Machine-learning estimates, not calculations

ML-estimated DFT-HSE06 predicts that F migration by the vacancy mechanism in TiO2 in I41/amd (anatase, on O's site, paired with a vacancy of O, charge +1) has a migration barrier of 2.5 eV.